Surrogate-model predictions

## NbN(100) (Fm-3m)/ThRh3(110) (Pm-3m)
ML-predicted r²SCAN+rVV10 results
work per unit area to separate the interface into two free surfaces: 3.21 J/m2

## P63/mmc Co(10-11) on Fm-3m PbS(100)
ML-predicted r²SCAN+rVV10 results
remark: this method failed a lab check: work of separation
work per unit area to separate the interface into two free surfaces: 1.84 J/m2